Approximate values from a learned model for known or invented materials (not simulated directly).

Task: estimate the ML-r²SCAN+rVV10 result for the (100) surface of SrCuScS3 in C2/m.
Answer: VBM depth below vacuum 4.5 eV